Surrogate-model predictions

hexagonal NiAs(101̄0)/orthorhombic InI(010) junction; ML-estimated r2SCAN+rVV10 (remark: this method failed a lab check: work of separation); work of separation 0.47 J/m²
fcc Rh(110)/cubic NaF(100) junction; ML-estimated r2SCAN+rVV10 (remark: this method failed a lab check: work of separation); work of separation 0.47 J/m²
hexagonal MnAs(101̄0)/orthorhombic PtGe(001) junction; ML-estimated r2SCAN+rVV10; work of separation 2.11 J/m²
orthorhombic Y₃Ge₅(011)/tetragonal Ba₂HfS₄(001) junction; ML-estimated r2SCAN+rVV10 (remark: this method failed a lab check: work of separation); work of separation 0.94 J/m²
hexagonal Sc₅Ge₃(101̄1)/hexagonal Zr₅Si₃(101̄1) junction; ML-estimated r2SCAN+rVV10; work of separation 3.16 J/m²
Pnma Ir2Si(100) on P63/mmc Hf(0001); ML-estimated r2SCAN+rVV10; work of separation 5.87 J/m²
cubic GaAs(110)/spinel Mg₂GeO₄(110) junction; ML-estimated r2SCAN+rVV10; work of separation 1.75 J/m²
Co(0001)/YB-terminated aluminium diboride-structured YB₂(112̄1) interface; ML-estimated r2SCAN+rVV10 (remark: this method has passed no lab check, and failed one on pairs that react); work of separation 3.87 J/m²
cubic YPt₃(111)/cubic LaCd(111) junction; ML-estimated r2SCAN+rVV10; work of separation 3.5 J/m²
cubic CdSe(110)/tetragonal CdZnTe₂(112) [zincblende (110)] junction; ML-estimated r2SCAN+rVV10; work of separation 0.89 J/m²
ε-Cu₁₅Si₄(100)/fcc Pb(100) junction; ML-estimated r2SCAN+rVV10; work of separation 1.61 J/m²
W(110)/litharge-structured SnO(001) interface; ML-estimated r2SCAN+rVV10 (remark: this method failed a lab check: a work of adhesion's change between two substrates); work of separation 1.71 J/m²
tetragonal Hf₃Ge₂(111)/orthorhombic LaRh(010) junction; ML-estimated r2SCAN+rVV10; work of separation 2.37 J/m²
fluorite-type NiSi₂(111)/hexagonal Ta₂GaC(0001) junction; ML-estimated r2SCAN+rVV10; work of separation 3.95 J/m²
hexagonal NiSb(101̄0)/tetragonal CoSn₂(101) junction; ML-estimated r2SCAN+rVV10; work of separation 1.28 J/m²
tetragonal TiGa₃(101)/hexagonal Ru(0001) junction; ML-estimated r2SCAN+rVV10; work of separation 4.15 J/m²